Machine-learning estimates, not calculations

| compound | system | theory | remark | transition level above valence band (-2/-3) [eV] |
|---|---|---|---|---|
| monoclinic HfO2 | Sc-on-Hf substitution adjacent to one Fe atom in place of a host Hf atom | ML-HSE06 | shallow levels aren't counted | 3.63 |